Predictions of a model fitted to DFT for real and hypothetical materials:

cubic YB6(111) grown on monoclinic Ga2O3(100) was studied in ML-r2SCAN+rVV10 (remark: this method failed a lab check), where its work of separation equals 0.89 J/m².